Output of a DFT surrogate

With ML-r2SCAN, we obtain for V_O^0 in CaGe4O9 [C2] (O-rich) an E_f of 3.44 eV.
Calculations on the junction between SrHf0.75Ti0.25O3 and SrHf0.75Sn0.25O3, strained to Ba0.5Pb0.5Hf0.25Sn0.75O3 (001) with an ML model of a dielectric-dependent hybrid + spin-orbit coupling (remark: this method failed a lab check) yield a valence band offset of SrHf0.75Ti0.25O3 with respect to SrHf0.75Sn0.25O3 of 0.34 eV.
Calculations on In4Ni4SrZn4 [Pmmm] with ML-r2SCAN yield a formation energy per atom of -0.23 eV atom⁻¹.
Calculations on an orthorhombic LaGaO3(001)/B3 AlSb(110) junction with ML-r²SCAN+rVV10 (remark: this method failed a lab check) yield a work of interfacial separation of 1.33 J/m2.
With ML-PBEsol+U, we obtain for CaO4Rb2Th [P321] an optical dielectric constant of 3.64.
Calculations on the junction between Sr0.5Ca0.5Zr0.75Hf0.25O3 and LaScO3, strained to BaSnO3 (001) with an ML model of a dielectric-dependent hybrid + spin-orbit coupling (remark: this method failed a lab check) yield a valence band offset of Sr0.5Ca0.5Zr0.75Hf0.25O3 with respect to LaScO3 of -0.52 eV.
Calculations on Y2O3-doped SiO2 glass (19.8 mol% Y2O3) with an ML model of a learned potential yield a mass per unit volume of 3.21 g/cm³.
Calculations on In_O in BaO12P4Sr [R-3m] with ML-HSE06 (remark: further charges may be stable) yield a (−/0) defect level above the top of the valence band of 4.72 eV.
Calculations on interstitial Se (Se_i) diffusion in Se4SiV2 [Pnma] (path: the easiest) with ML-HSE06 on a learned potential's paths yield a migration barrier of 0.50 eV.
With ML-HSE06, we obtain for HgGa2Se4 [I-4] an optical dielectric constant of 7.10.
With ML-HSE06, we obtain for K2S2SeTi [Cmcm] an optical dielectric constant of 4.69.
Calculations on the (0001) surface plane of HfNOs4Sc2 [R-3m] with ML-r2SCAN yield a surface energy σ of 2.53 J/m2.
With ML-r2SCAN, we obtain for the (11-1) surface plane of MnO4Tb [P21/c] (remark: 4f levels left out) an ionisation energy of 6.33 eV.
With ML-HSE06, we obtain for Ca2O24Sb8Te [P3m1] a predicted band gap E_g of 2.17 eV.
With ML-r2SCAN, we obtain for the (100) surface of Na2CaP4O12 [P4/nbm] an ionisation energy of 7.30 eV.
With ML-r²SCAN with hybrid band edges, we obtain for amorphous Ca0.9Sc0.1O1.05 on Ga2AsSb (remark: a learned potential made the glass; this method failed a lab check) a conduction band discontinuity (Ca0.9Sc0.1O1.05 minus Ga2AsSb) of 1.94 eV.
With ML-r2SCAN, we obtain for ScGaNi27Ge4 [Cmmm] a plasma energy ħω_p (r2SCAN) of 2.63 eV.
Calculations on V_Ni^0 in Au3MgNi7 [R-3c] (Ni-rich) with ML-r2SCAN yield an E_f of 0.71 eV.
With ML-r2SCAN, we obtain for Mo69N20H11 glass (density 2.312 g/cm³) (remark: a learned potential made the glass) a total dielectric constant (electronic + ionic) of 16.7.
Calculations on Ra2HI3 [P21/m] with ML-r²SCAN+rVV10 yield a modulus of elasticity in shear of 10.4 GPa.
Calculations on Ba2CaMg2O16Si4Sr3 [Pm] with ML-HSE06 yield an optical dielectric constant of 3.01.
With ML-r²SCAN+rVV10, we obtain for ZnO-doped Al2O3 glass (9.5 mol% ZnO) (remark: a learned potential made the glass) an elastic modulus of 160 GPa.
With ML-r²SCAN+rVV10, we obtain for amorphous N70Si18Nb12 oxide (remark: a learned potential made the glass) an elastic modulus of 44.0 GPa.
With ML-r²SCAN+rVV10, we obtain for Ag2BiSbTe4 [I-4m2] a modulus of elasticity in shear of 21.3 GPa.